Estimated by a model fitted to DFT

According to estimated r2SCAN+rVV10, hexagonal NiSb(10-10)/SiO2(001) (P41212) (remark: this method failed a lab check: work of separation) has an ideal work of separation of 0.82 J m-2.
At the estimated r2SCAN+rVV10 level, I4/mmm MoSi2(001) on P4/nmm LaCuOS(001) (remark: this method failed a lab check: work of separation) shows an ideal work of separation of 2.04 J m-2.
According to estimated r2SCAN+rVV10, P4/mmm TiAlN2(110) [rock salt (100)] on P4/mmm FeNi(101) has an ideal work of separation of 2.65 J m-2.
At the estimated r2SCAN+rVV10 level, I4/mmm Pa(101) on P6/mmm La10Si8O3(10-10) shows an ideal work of separation of 2.55 J m-2.
At the estimated r2SCAN+rVV10 level, P6/mmm FeSn(10-10) on P63mc PbI2(0001) (remark: this method failed a lab check: work of separation) shows an ideal work of separation of 0.26 J m-2.
According to estimated r2SCAN+rVV10, P63/mmc Ti(0001) on Fm-3m Ag(100) has an ideal work of separation of 3.14 J m-2.
According to estimated r2SCAN+rVV10, tetragonal Ta2Se(001)/trigonal HfSe2(0001) (remark: this method failed a lab check: work of separation) has an ideal work of separation of 0.41 J m-2.
At the estimated r2SCAN+rVV10 level, anti-ThCr2Si2-type Gd2BiO2(001)/cubic TiN(100) shows an ideal work of separation of 2.03 J m-2.
At the estimated r2SCAN+rVV10 level, cubic LaPt2(100)/cubic Ir(111) shows an ideal work of separation of 3.47 J m-2.
At the estimated r2SCAN+rVV10 level, tetragonal Ga2Te5(100)/tetragonal Ca4As2O(101) shows an ideal work of separation of 0.7 J m-2.
According to estimated r2SCAN+rVV10, Co(0001) on TiSi(110) (FeB structure) (remark: this method has passed no lab check, and failed one on pairs that react) has an ideal work of separation of 3.5 J m-2.
According to estimated r2SCAN+rVV10, P42/mnm MgTa2O6(100) on Fm-3m BaS(100) has an ideal work of separation of 0.88 J m-2.